the β-AlGaO3/β-(Al0.75Ga0.25)2O3 heterojunction grown on β-Al0.5Ga1.5O3(−201) was studied in an ML model of a dielectric-dependent hybrid + spin-orbit coupling (remark: this method failed a lab check), where its conduction band lineup (β-Al1.5Ga0.5O3 measured from β-AlGaO3) equals 0.38 eV. Within ML-r2SCAN meta-GGA, Sr3GeO (P4/m, No. 83) (remark: without LO-TO splitting) is found to have a highest phonon wavenumber at q = 0 (without LO–TO splitting) of 352 cm^-1. The (11-21) surface of La3AuSiSe7 (P63) (from the bulk band edges) was studied in ML-HSE06 hybrid DFT, where its ionization potential equals 5.70 eV. Within ML-r2SCAN+rVV10 with HSE06 band edges, the corundum-structured Al2O3(11−20)/Sb(0001) interface is found to have a Φ_Bn of 3.26 eV. The (010) surface of Sr4MnO5 (Immm) was studied in an ML model of the study of adsorption in HSE06+D4 (starting from r2SCAN's structures), where its E_ads(O) from HSE06+D4 equals 1.38 eV. Ra2YAlTe5 (Cmc21, No. 36) was studied in ML-r2SCAN meta-GGA, where its bulk modulus K equals 28.6 GPa. The (0001) surface of Ti5MnNi6B14 (R-3m) was studied in ML-r2SCAN meta-GGA, where its workfunction equals 4.62 eV. the Ti-terminated Ti3AlC2(0001)/Pt3Sn(111) interface was studied in ML-r2SCAN+rVV10 (remark: this method failed a lab check), where its W_sep equals 5.08 J/m2. Within ML-r2SCAN+U+rVV10, InZnSnF6 (P3m1, No. 156) is found to have a hole effective mass m_h* of 3.5 m_0. Within ML-r2SCAN+rVV10 with HSE06 band edges, I41md TaP(001) on Pna21 ZnSiN2(100) (remark: this method failed a lab check) is found to have a Φ_Bn of 2.13 eV. CsScW2O8 (C2/c, No. 15) was studied in ML-r2SCAN meta-GGA, where its estimated electronic band gap equals 3.92 eV. Within ML-r2SCAN+rVV10 with HSE06 band edges, the F-43m CdTe(110)/P-4m2 Si3Ge(112) [diamond structure (110)] interface is found to have a valence band lineup (CdTe measured from Si3Ge) of -0.73 eV. The (1-21) surface of VPd3Pt5Au2 (P1) was studied in ML-r2SCAN meta-GGA, where its workfunction equals 5.31 eV. Within an ML model of the study of adsorption in HSE06+D4 (starting from r2SCAN's structures), Sc5Zr3O8(01-12) surface (R-3m, No. 166) is found to have an E_ads(N) from HSE06+D4 of -2.73 eV. Within ML-r2SCAN meta-GGA, CaPt2Se2S (I4/mmm) is found to have a formation enthalpy of -0.90 eV per atom. Within ML-r2SCAN+rVV10 with HSE06 band edges, the monolayer ZrNCl/Pb(111) interface (remark: this method failed a lab check) is found to have a Φ_Bn of 0.14 eV. Within ML-r2SCAN+rVV10, the monolayer SnS2/Ti(0001) interface is found to have a rigid work of separation of 8.71 J/m2. a-Hf0.44Al0.29Si0.17Zr0.1O0.57N0.86 was studied in ML-r2SCAN meta-GGA (remark: a learned potential made the glass), where its ε_s equals 18.1. An Y-on-Mg substitution in ordered Mg0.6Hg0.4Se (C2, No. 5) was studied in ML-HSE06 hybrid DFT (remark: further charges may be stable), where its E(1+/0) - E_VBM equals 1.86 eV. V2(SO3)2(SO4) (C2/c, No. 15) was studied in ML-HSEsol, where its estimated electronic band gap equals 2.75 eV. Within ML-r2SCAN+rVV10, Fm-3m CaF2(110) on Pnnm FeSe2(001), fit 3 (remark: this method failed a lab check) is found to have a W_sep of 0.43 J/m2. ordered GaAs0.5P0.5(11-20) surface (R3m, No. 160) was studied in ML-r2SCAN+rVV10, where its ionization potential equals 5.35 eV. the In0.5Al0.5As0.5Sb0.5/In0.1875Al0.3125Ga0.5As heterojunction grown on InAs(001) was studied in ML-HSE06 + spin-orbit coupling (remark: this method failed a lab check), where its valence band lineup (In0.5Al0.5As0.5Sb0.5 measured from In0.1875Al0.3125Ga0.5As) equals 0.01 eV. ScZrZnAl (Pmmn) was studied in ML-r2SCAN meta-GGA, where its estimated electronic band gap equals 0.00 eV. Within ML-r2SCAN meta-GGA, a neutral Nb vacancy in NaNbSiO5 (P21/c) (Nb-rich) is found to have an energy of formation of 15.51 eV. Sc3FeC4 on 4H-SiC(000-1) was studied in ML-r2SCAN with HSE06 band edges (remark: this method failed a lab check), where its Φ_Bn equals 1.28 eV. Ti4NiRu3(0 0 1) surface (Pmmm, No. 47) was studied in ML-r2SCAN meta-GGA, where its surface energy σ equals 2.50 J/m2. Within ML-r2SCAN meta-GGA, UNb8(1 1 0) surface (I4/mmm, No. 139) is found to have a r2SCAN-calculated fluorine adsorption energy ΔE_F of -2.28 eV. Within ML-r2SCAN+rVV10, amorphous Mg70Ti30 alloy (2.467 g/cm3) (remark: a learned potential made the glass) is found to have a formation energy of 0.30 eV per atom. Within ML-r2SCAN+U+rVV10 and HSE06, MnSb6Te6H6O22F (P-1) is found to have an electronic dielectric constant of 3.98. Na5Ag3Hg2B5Pt15 (P3121, No. 152) was studied in ML-r2SCAN meta-GGA, where its ħω_p equals 3.20 eV. Within ML-HSE06 hybrid DFT, a F-on-O substitution in KSrTiTaO6 (Cm, No. 8) (remark: further charges may be stable) is found to have an E(1+/0) - E_VBM of 3.50 eV.